Read every value below as a machine-learned estimate of what the stated method would give, not as a calculation or measurement. Some random noise has been added.

With the ML-estimated HSE06 functional, the binding energy (positive if they attract) (between neutral defects) for Bi$_\text{O}$–B$_\text{i}$ in cuprous oxide (Pn-3m) works out to 0.71 eV.
The binding energy (positive if they attract) (between neutral defects) that ML-estimated HSE06 assigns to an Al–Mo defect pair (Alᵢ–Mo_C) in diamond (C) is about 4.47 eV.
The ML-estimated r²SCAN+rVV10 result for the work of separation after relaxation of a layer of Ag(001) on a substrate of TaSi2(11-21) with an amount of O equivalent to 1/4 ML sandwiched between them (remark: this method has passed no lab check, and failed one on pairs that react) is about 1.4 J m⁻².
Using ML-estimated r²SCAN, we find that the relaxed work of separation (impurity left on the energetically preferred surface) for Pd(001) on rutile-structured TiO2(110) with a sheet density of 1.0e15 C atoms per cm² trapped beneath the film (remark: not checked against measurements) is about 0.4 J m⁻².
For a system consisting of Mo(110)/Y2Si2O7(110) with 7.6e14 atoms/cm² of Ti between film and substrate (remark: this method failed a lab check: a work of adhesion's change between two substrates), the ML-estimated r²SCAN+rVV10 relaxed film-substrate work of separation is 2.1 J m⁻².
The interface segregation energy (referenced to the dopant inside the semiconductor, negative if the best interface site attracts it) that ML-estimated r²SCAN assigns to N at a site normally held by Si at the plane of contact between AuSn (relaxed from COD 1510301) and Si(100) (remark: an idealized interface) is -1.64 eV.
The ML-estimated HSE06 number for the capture energy (drop in energy on adding one neutral interstitial to the neutral cluster) of a single N interstitial bound to the P3V complex in diamond-cubic germanium is about 2.5 eV.
